# Properties predicted by machine learning

HfCo₄Ga (F4̄3m) | ML-r2SCAN meta-GGA | spin polarization ratio at the Fermi level -62 %
Sc₆Al₂Ga₆Fe₆Co₁₁ (P312) | ML-r2SCAN meta-GGA | spin polarization ratio at the Fermi level -15 %